# Predictions of a model fitted to DFT (not calculations)

At the ML-r2SCAN level, Au₂Pd₂BaFr₂ (space group P6̄2m, No. 189) shows a shear modulus of 9.3 GPa.

According to ML-r²SCAN+rVV10 with HSE06 band edges, Pt(001) on Na2O(110) (antifluorite structure) has an E_c − E_F at the interface of 1.25 eV.

At the ML-r2SCAN level, the Ca₃SrLi₆P₂N₈ (202̄1) surface (space group P3̄m1, No. 164) shows an ionization energy of 2.52 eV.

At the ML-r²SCAN with HSE06 band edges level, a vacancy on the arsenic sublattice in Th₂CsAs₂P (space group P3̄m1, No. 164) (remark: further charges may be stable) shows an E(+1/0) - E_VBM of 1.14 eV.

At the ML-r2SCAN level, a single Ac ↔ Ta site swap in Ta₃AcO₉ (space group Pnma, No. 62) (charge: 0) shows a defect formation energy E_form of a closely spaced antisite pair of 5.54 eV.

At the ML-r²SCAN with hybrid band edges level, amorphous SrHfO3 on 4H-SiC (remark: a learned potential made the glass; this method failed a lab check) shows a band offset CBM(SrHfO₃) − CBM(4H-SiC) of 0.20 eV.

According to ML-HSE06, CdMgS₂ (space group Cm, No. 8) has an optical dielectric constant of 4.40.

At the ML-r²SCAN+rVV10 level, amorphous Al76Ge11Si8B5 oxide (remark: a learned potential made the glass) shows a Young modulus of 139 GPa.

According to ML-r²SCAN+rVV10 with HSE06 band edges, monolayer gallium telluride contacted by gallium (010) (remark: this method failed a lab check) has an E_c − E_F at the interface of 0.66 eV.

At the ML-r2SCAN level, the Mo₂W₄Y₅O₂₆ (001) surface (space group P1̄, No. 2) shows a ΔE_ads(OH) at the r²SCAN level of 1.55 eV.

At the ML-r2SCAN level, glassy Co₀.₇₃B₀.₁₄C₀.₁₃ (remark: a learned potential made the glass) shows a formation energy per atom (E_form) of 0.16 eV/atom.

At the ML-r²SCAN+rVV10 level, Nb₂AgS₄ (2L) (remark: this method failed a lab check) shows an ideal work of separation of 0.406 J/m^2.

At the ML-r2SCAN level, Sr3Rh7Ag2 (space group R-3m) shows an ω_p of 3.19 eV.

At the ML-r2SCAN level, Sn₂Nb₄Ta₅ (space group I4/mmm, No. 139) shows an ω_p of 3.64 eV.

According to ML-r2SCAN, VTa₂TiC₄ (space group P2/m, No. 10) has a bulk modulus K of 305 GPa.

According to ML-r2SCAN, the amorphous alumina–crystalline Nb₃HfC₄ interface (remark: a learned potential made the glass) has an ideal work of separation with unrelaxed surfaces of 1.28 J/m^2.